Estimated by a model fitted to DFT

Crystal	Method	Remark	Work of separation [J m⁻²]
ScNi2(100) (Fd-3m)/NdSb(100) (Fm-3m)	ML-r²SCAN+rVV10	-	2.09
ScS(100) (Fm-3m)/LaNi2(110) (Fd-3m)	ML-r²SCAN+rVV10	-	1.83
ScS(100) (Fm-3m)/V3Sb(100) (Pm-3n)	ML-r²SCAN+rVV10	-	1.78
Bi(01-12) (R-3m)/Ag2BaS2(0001) (P-3m1)	ML-r²SCAN+rVV10	this method failed a lab check: work of separation	0.61
I4/mcm RbN3(001) on P-3m1 MgCl2(0001)	ML-r²SCAN+rVV10	-	0.17
I4/mmm TaNi2(001) on Pnma Co2Si(100)	ML-r²SCAN+rVV10	-	5.3
MoSi2(101) (I4/mmm)/SrAs(10-10) (P-62m)	ML-r²SCAN+rVV10	this method failed a lab check: work of separation	1.88
PtSi(100) (Pnma)/Ba2BiSbO6(0001) (R-3)	ML-r²SCAN+rVV10	this method failed a lab check: work of separation	1.94
TiW(100) (Fd-3m) [bcc (100)]/Ti2C(100) (Fd-3m)	ML-r²SCAN+rVV10	-	4.81
P213 PdGa(111) on P63/mmc Zn(0001)	ML-r²SCAN+rVV10	-	2.39
P63/mmc InSe(0001) on Fm-3m LiH(100)	ML-r²SCAN+rVV10	-	0.27
RuAl(110)–Mo2N(101) interface	ML-r²SCAN+rVV10	this method has passed no lab check, and failed one on pairs that react	3.98